Surrogate-model predictions

YPd3(100)/ZrB2(10-11) junction by ML-predicted r2SCAN+rVV10 -> work of separation 3.7 J/m²
Fm-3m PbTe(100) on P-3m1 MgBr2(0001) by ML-predicted r2SCAN+rVV10 -> work of separation 0.21 J/m²